Estimates for ideal, clean interfaces

ML-r2SCAN+rVV10 gives P6/mmm MgB2(10-11) on P4/mbm Mo3B2(110) an ideal work of separation of 5.01 J/m².
ML-r2SCAN+rVV10 gives Fd-3m HfMo2(100) on P63/mmc Tb(0001) an ideal work of separation of 3.78 J/m².
ML-r2SCAN+rVV10 gives Pd(111)/rhombohedral MoB2-structured MoB2(01−12) (remark: this method has passed no lab check, and failed one on pairs that react) an ideal work of separation of 3.95 J/m².
ML-r2SCAN+rVV10 predicts that Imm2 Cu2GeTe3(010) on I-42d AgGaSe2(101) (remark: this method failed a lab check: work of separation) has an ideal work of separation of 0.36 J/m².
ML-r2SCAN+rVV10 gives LaTe(100)/Ba2Nb5O9(001) an ideal work of separation of 1.16 J/m².
ML-r2SCAN+rVV10 gives YGa2(10-11)/BAsO4(100) (remark: this method failed a lab check: work of separation) an ideal work of separation of 1.32 J/m².
ML-r2SCAN+rVV10 predicts that ZrC(100)/Y2Si2O7(110) (remark: this method failed a lab check: work of separation) has an ideal work of separation of 1.49 J/m².
ML-r2SCAN+rVV10 predicts that NaCl(110)/Ba2ZrO4(001) has an ideal work of separation of 0.52 J/m².
ML-r2SCAN+rVV10 gives I-42m V3S(110) on F-43m GaN(100) (remark: this method failed a lab check: work of separation) an ideal work of separation of 4.32 J/m².
ML-r2SCAN+rVV10 gives Au(111)/X2 oxyorthosilicate-structured Y2SiO5(001) (remark: this method failed a lab check: a work of adhesion's change between two substrates) an ideal work of separation of 0.78 J/m².
ML-r2SCAN+rVV10 gives PrB6(111)/Ti3Ge(101) an ideal work of separation of 2.85 J/m².
ML-r2SCAN+rVV10 predicts that YGe3(010)/Hf(10-10) has an ideal work of separation of 3.92 J/m².